Task: estimate the ML model of a dielectric-dependent hybrid with spin–orbit coupling result for Pb0.5Ca0.5TiO3/KNb0.25Ta0.75O3 on Sr0.5Pb0.5ZrO3(001) (remark: this method failed a lab check).
Answer: valence band offset Ev(first layer) − Ev(second layer) 0.93 eV